molybdenum phosphide/silicon(111) Schottky contact; ML-DFT-r2SCAN; γ_int 1.27 J m⁻²